Task: estimate the ML-r2SCAN+rVV10 result for La₂₄Zn₇Ga₁₄C₄I₁₅ (0001) (space group P6₃/mmc).
Answer: work function 3.60 eV

Task: estimate the ML-PBEsol result for the (01-18) surface of La2Th3 (space group R-3m).
Answer: work function 3.29 eV